Estimated by a model fitted to DFT

* tetragonal FeNi(100)/tetragonal Nb5Si3(100): ML-r2SCAN+rVV10 work per unit area to separate the interface into two free surfaces 4.24 J m-2
* hexagonal Tc(10-10)/tetragonal Bi2OS2(001): ML-r2SCAN+rVV10 (remark: this method failed a lab check: work of separation) work per unit area to separate the interface into two free surfaces 2.21 J m-2
* cubic TaN(100)/orthorhombic Pd3S(111): ML-r2SCAN+rVV10 work per unit area to separate the interface into two free surfaces 2.53 J m-2
* orthorhombic Sr3As4(110)/orthorhombic FeAs2(101): ML-r2SCAN+rVV10 work per unit area to separate the interface into two free surfaces 1.12 J m-2
* cubic LaCd(111)/cubic NbRh3(111): ML-r2SCAN+rVV10 work per unit area to separate the interface into two free surfaces 3.39 J m-2
* TaN(10-10) (P-6m2)/SiO2(100) (P41212): ML-r2SCAN+rVV10 (remark: this method failed a lab check: work of separation) work per unit area to separate the interface into two free surfaces 1.93 J m-2
* cubic Cr(100)/orthorhombic Na2PtO2(010): ML-r2SCAN+rVV10 (remark: this method failed a lab check: work of separation) work per unit area to separate the interface into two free surfaces 1.87 J m-2
* P4/mbm Nb3Si2(100) on I4/mmm Y2BiO2(101): ML-r2SCAN+rVV10 work per unit area to separate the interface into two free surfaces 1.96 J m-2
* cubic ScNiBi(100)/tetragonal Sr3Ti2O7(001): ML-r2SCAN+rVV10 work per unit area to separate the interface into two free surfaces 0.96 J m-2
* P63/mmc Co(10-10) on Fm-3m AgBr(111): ML-r2SCAN+rVV10 (remark: this method failed a lab check: work of separation) work per unit area to separate the interface into two free surfaces 1.26 J m-2
* orthorhombic NiGe(001)/trigonal CaSb2O6(10-11): ML-r2SCAN+rVV10 (remark: this method failed a lab check: work of separation) work per unit area to separate the interface into two free surfaces 1.4 J m-2
* rock salt-type NbN(001)/CoAl(110) interface: ML-r2SCAN+rVV10 (remark: this method has passed no lab check, and failed one on pairs that react) reversible work per unit area to separate the interface into two free surfaces 2.59 J m-2